# Values estimated by a neural network for possibly hypothetical materials (not simulated directly)

At the ML-r2SCAN on a learned potential's paths level, Mg vacancy migration in cubic magnesium cobalt ruthenium germanide MgCoRuGe [F4̄3m] (path: the easiest) shows a migration barrier of 0.99 eV. At the ML-r2SCAN on a learned potential's paths level, Zn vacancy migration in monoclinic beryllium zinc tin oxide BeZn₃Sn₂O₈ [Cm] (ion charge: 2, path: the easiest) shows a migration barrier of 0.78 eV.